This document contains no calculations or measurements, only machine-learned estimates of what each named method would give. Some random noise has been added.

Question: For Cd on Sn's site next to interstitial B in alpha-SnO (P4/nmm), what is the binding energy (positive if they attract) (between neutral defects) in surrogate HSE? Answer: about 1.72 eV.
Result for the complex formed by an interstitial Ni atom and an interstitial Al atom (Ni_i–Al_i) in cubic ZnTe, surrogate HSE level, binding energy (positive if they attract) (between neutral defects): 1.1 eV.
For the (Si(O) + Mn(Hf)) complex in ferroelectric orthorhombic hafnium oxide, the association energy (energy released on pairing) for neutral pair from neutral constituents expected from surrogate HSE is about 3.3 eV.
With exchange and correlation described by surrogate HSE, the binding energy (cost of moving the two defects far apart, all species neutral) for a single lanthanum atom replacing Te and a single sulfur adatom in adjacent positions in the 1L-MoTe2 lattice is 1.9 eV.
Note on interstitial N next to interstitial Zr in alpha-SnO (P4/nmm): association energy for neutral pair from neutral constituents (> 0 is attractive) with surrogate HSE is about 1.56 eV.
Surrogate HSE binding energy (positive if they attract) (between neutral defects) for Au on a lattice site complexed with vanadium at an interstitial site in cubic diamond (C): about 4.1 eV.
We consider a defect pair of W at an interstitial site and W at an interstitial site in rutile titanium dioxide (P42/mnm, #136), for which the surrogate HSE E_bind for neutral defects (positive = bound) is -0.1 eV.
Next is an extra scandium atom on the monolayer in the first coordination shell of a single tellurium atom replacing S in 1L-WS2, where surrogate HSE puts the pair dissociation energy (energy needed to split the neutral pair into isolated neutral defects) at 0.8 eV.
Within the surrogate HSE approximation, the Eb for neutral defects (positive if bound) for substitutional Ca on the Zr site complexed with the Ag interstitial (Ca_Zr–Ag_i) in baddeleyite (O2Zr) takes the value 4.85 eV.
For a Co–Sb defect pair (Co(i)–Sb(Be)) in bromellite (BeO), the binding energy E_b for neutral defects (positive if bound) at the surrogate HSE level of theory is 0.43 eV.
Evaluating the binding energy E_b for neutral defects (> 0 is attractive) for the C_O-Fe_i associate in cubic yttrium oxide with surrogate HSE gives 5.97 eV.
Turning to the (C_Zr–Mn_i) defect complex in ordered Hf0.5Zr0.5O2 (Pc, #7, ordered mixed crystal), the surrogate HSE binding energy (positive if they attract) (between neutral defects) amounts to 3.3 eV.
Evaluating the binding energy (positive if they attract) (between neutral defects) for the Te-Br pair (Te_{O}–Br_{O}) in rutile TiO2 (P4_2/mnm, No. 136) with surrogate HSE gives about 0.04 eV.
Estimated binding energy (positive if they attract) (between neutral defects) for a defect pair of Ge-site La and Ge-site Si in tetragonal GeO2 (surrogate HSE): 0.7 eV.
With exchange and correlation described by surrogate HSE, the pair binding energy (positive means attraction) for neutral defects for N on O's site next to interstitial vanadium in β-Ga2O3 (C2/m) is 3.85 eV.
In the surrogate HSE description of a defect pair in 1L-MoSe2 with the Mg_Mo substitutional defect next to an added titanium atom on top of the layer, the neutral binding energy (referenced to the two isolated neutral defects, positive if pairing is favoured) is 2.83 eV.
[surrogate HSE] The E_bind (neutral pair from neutral constituents, energy cost of separating the pair) for Pt on C's site next to interstitial Sc in C (Fd-3m) is about 4.59 eV.
